Output of a DFT surrogate for known or invented materials:

When rhombohedral Ge$_{15}$B$_{4}$Te$_{30}$As$_{6}$ (0001) (space group No. 166) (from the bulk band edges) is calculated with ML-DFT-HSE06, the E$_{vac}$ − E$_{VBM}$ is 5.18 eV.

When triclinic K$_{2}$Pd(SCN)$_{4}$ (2-11) (space group No. 1) (from the bulk band edges) is calculated with ML-DFT-HSE06, the E$_{vac}$ − E$_{VBM}$ is 6.50 eV.

We ran ML-DFT-HSE06 on monoclinic Ag$_{2}$ZrTe$_{3}$ (10-1) (space group No. 12) (from the bulk band edges) and found that its E$_{vac}$ − E$_{VBM}$ is 5.11 eV.

When the (211) surface of Mg2GeSiP4 (space group I-42m) (from the bulk band edges) is calculated with ML-DFT-r2SCAN, the E$_{vac}$ − E$_{VBM}$ is 5.45 eV.

When rhombohedral NaScS$_{2}$ (10-11) (space group No. 166) (from the bulk band edges) is calculated with ML-DFT-HSE06, the E$_{vac}$ − E$_{VBM}$ is 5.58 eV.

When triclinic C$_{16}$H$_{18}$ClNO$_{2}$S (10-1) (space group No. 2) (from the bulk band edges) is calculated with ML-DFT-r2SCAN, the E$_{vac}$ − E$_{VBM}$ is 5.47 eV.

When the (010) surface of RbNaPtP2 (space group Cmcm) (from the bulk band edges) is calculated with ML-DFT-r2SCAN, the E$_{vac}$ − E$_{VBM}$ is 1.72 eV.

We ran ML-DFT-HSE06 on the (10-2) surface of Sr3S2O9 (space group C2/c) (from the bulk band edges) and found that its E$_{vac}$ − E$_{VBM}$ is 7.47 eV.

When monoclinic Sr$_{5}$TeS$_{4}$ (010) (space group No. 12) (from the bulk band edges) is calculated with ML-DFT-HSE06, the E$_{vac}$ − E$_{VBM}$ is 4.59 eV.

We ran ML-r²SCAN+U on monoclinic KCoO$_{2}$ (11-1) (space group No. 14) (from the bulk band edges) and found that its E$_{vac}$ − E$_{VBM}$ is 4.30 eV.

When trigonal NaLi$_{2}$LaAs$_{2}$ (10-12) (space group No. 164) (from the bulk band edges) is calculated with ML-DFT-HSE06, the E$_{vac}$ − E$_{VBM}$ is 3.87 eV.

We ran ML-DFT-HSE06 on monoclinic La$_{2}$YCrS$_{6}$ (100) (space group No. 14) (from the bulk band edges) and found that its E$_{vac}$ − E$_{VBM}$ is 6.20 eV.

We ran ML-DFT-r2SCAN on monoclinic C$_{11}$H$_{11}$NO$_{2}$ (100) (space group No. 4) (from the bulk band edges) and found that its E$_{vac}$ − E$_{VBM}$ is 5.39 eV.

We ran ML-DFT-r2SCAN on cubic LaPdSb (100) (space group No. 216) (from the bulk band edges) and found that its E$_{vac}$ − E$_{VBM}$ is 3.62 eV.

When monoclinic Ba$_{2}$ZnSbN (100) (space group No. 11) (from the bulk band edges) is calculated with ML-DFT-HSE06, the E$_{vac}$ − E$_{VBM}$ is 2.19 eV.

When rhombohedral NiMoO$_{3}$ (21-34) (space group No. 148) (from the bulk band edges) is calculated with ML-DFT-HSE06, the E$_{vac}$ − E$_{VBM}$ is 5.51 eV.

We ran ML-DFT-HSE06 on the (001) surface of RbCrP2O7 (space group P21/c) (from the bulk band edges) and found that its E$_{vac}$ − E$_{VBM}$ is 8.22 eV.

When cubic In$_{4}$SiS$_{4}$ (201) (space group No. 205) (from the bulk band edges) is calculated with ML-DFT-HSE06, the E$_{vac}$ − E$_{VBM}$ is 6.53 eV.

We ran ML-DFT-r2SCAN on the (10-1) surface of Ti5Si5W2O26 (space group P2/m) (from the bulk band edges) and found that its E$_{vac}$ − E$_{VBM}$ is 8.30 eV.

When orthorhombic AgCuPO$_{4}$ (001) (space group No. 61) (from the bulk band edges) is calculated with ML-DFT-r2SCAN, the E$_{vac}$ − E$_{VBM}$ is 6.31 eV.

When the (100) surface of NaAgBe2F6 (space group C2/c) (from the bulk band edges) is calculated with ML-DFT-HSE06, the E$_{vac}$ − E$_{VBM}$ is 7.46 eV.

We ran ML-DFT-HSE06 on monoclinic Tl$_{2}$Au$_{2}$C$_{2}$Se$_{6}$ (20-1) (space group No. 12) (from the bulk band edges) and found that its E$_{vac}$ − E$_{VBM}$ is 5.22 eV.

We ran ML-r²SCAN+rVV10 on the (101) surface of Ag2CuTaTe4 (space group P-42m) (from the bulk band edges) and found that its E$_{vac}$ − E$_{VBM}$ is 4.87 eV.

When trigonal FeGa$_{2}$F$_{9}$ (0001) (space group No. 164) (from the bulk band edges) is calculated with ML-DFT-HSE06, the E$_{vac}$ − E$_{VBM}$ is 12.06 eV.